Note: every value here is a machine-learned estimate of the named method's result; none was calculated or measured. Some random noise has been added.

In this work, the pair stabilization energy (energy saved by combining two neutral defects into a neutral complex) for one C atom in an interstitial position with the In_Si substitutional defect as its nearest neighbour in SiGe (F-43m) at the ML-predicted HSE06 level is 0.7 eV.
The ML-predicted HSE06 functional places the binding energy (energy released when two neutral defects form a neutral pair) for interstitial Ni directly beside substitutional Ba on the Ge site in germanium at 1.90 eV.
ML-predicted HSE06 stepwise interstitial binding energy for one Zn atom in an interstitial position bound to a vacancy decorated with three In on adjacent substitutional sites in germanium (remark: all defects neutral): about 2.2 eV.
Our ML-predicted HSE06 estimate of the binding energy of the added interstitial for silicon containing the Cu_i defect attached to a cluster of four Be substituted next to a vacancy (remark: all defects neutral) is 2.09 eV.
The ML-predicted HSE06 value of the neutral binding energy (referenced to the two isolated neutral defects, positive if pairing is favoured) for vanadium at an interstitial site and Pt on a host lattice site in adjacent positions in the silicon lattice is about 1.7 eV.
